Learned estimates of DFT results for real and hypothetical materials (not calculations).

compound; symmetry; functional; predicted band gap [eV]
EuGeO3; P-1; ML-HSE06; 1.30